Surrogate-model predictions

We ran ML-predicted r2SCAN+rVV10 on M'-GdTaO$_4$(010) with a tetragonal zirconium dihydride (101) overlayer (remark: this method failed a lab check: work of separation) and found that its work of separation is 1.22 J m-2. We ran ML-predicted r2SCAN+rVV10 on hcp erbium(0001) with a fcc actinium(111) overlayer and found that its work of separation is 1.87 J m-2. When Imm2 Cu2SnTe3(010) on Cmcm InVO4(010) is calculated with ML-predicted r2SCAN+rVV10 (remark: this method failed a lab check: work of separation), the work of separation is 0.83 J m-2. When orthorhombic barium zinc fluoride (010) with a hexagonal aluminum diboride (10$\bar{1}$1) overlayer is calculated with ML-predicted r2SCAN+rVV10 (remark: this method failed a lab check: work of separation), the work of separation is 0.81 J m-2. We ran ML-predicted r2SCAN+rVV10 on L12 NbIr$_3$(100) with a B2 PrMg(111) overlayer and found that its work of separation is 4.13 J m-2. We ran ML-predicted r2SCAN+rVV10 on Pm-3m BaNbO3(100) on Fd-3m HfW2(100) and found that its work of separation is 2.91 J m-2. When R-3m PtCoO2(0001) on Fm-3m Al(100) is calculated with ML-predicted r2SCAN+rVV10, the work of separation is 6.54 J m-2. We ran ML-predicted r2SCAN+rVV10 on P6/mmm HfB2(10-11) on Pa-3 MgSe2(110) (remark: this method failed a lab check: work of separation) and found that its work of separation is 2.08 J m-2.